ML-DFT-r2SCAN gives Ca₂HfO₄ in Pbca, #61 a hole density of states mass of 7.8 m_e.
ML-r2SCAN+rVV10 gives MnF4 in P21/c a hole density of states mass of 19.3 m_e.
ML-DFT-r2SCAN predicts that RbInP2O7 in P-1 has a hole density of states mass of 9.2 m_e.
ML-r2SCAN+rVV10 predicts that bromine pentafluoride in Cmc2₁, #36 has a hole density of states mass of 6.4 m_e.